Estimates, from a fitted model

orthorhombic ClBr [No. 36] possesses an ML-estimated melting point of 204 K.